* 1L-MoTe2 supported on IrTe2: ML-r2SCAN+rVV10 with HSE06 band edges (remark: this method failed a lab check) Schottky barrier height for electrons 0.9 eV
* tetragonal KBaUS4 (potassium barium uranium sulfide) (space group I4mm): ML-r2SCAN+rVV10 isotopically pure average lattice thermal conductivity at 300 K (r2SCAN, BTE) 1.2 W/mK
* Pd3Y/a-Al2O3: ML-DFT-r2SCAN (remark: a learned potential made the glass) work of adhesion W_ad for rigid separation 1.9 J m-2
* SrAg5(10-10) [P6/mmm] on an InBr(010) [Cmcm] substrate: ML-r2SCAN+rVV10 with HSE06 band edges (remark: this method failed a lab check) Schottky barrier height for electrons 0.4 eV
* monoclinic In4SiO8 (space group C2/m): ML-DFT-r2SCAN high-frequency dielectric constant 4.0
* Fm-3m TiC(100) on C2/c LaNbO4(010): ML-r2SCAN+rVV10 with HSE06 band edges (remark: this method failed a lab check) Schottky barrier height for electrons 1.3 eV
* RhZr/a-HfO2: ML-DFT-r2SCAN (remark: a learned potential made the glass) work of adhesion W_ad for rigid separation 3.2 J m-2
* film of LiZn(111) [Fd-3m] on Cu2ZnGeSe4(101) [I-42m]: ML-r2SCAN+rVV10 (remark: this method failed a lab check) work of interfacial separation 1.4 J m-2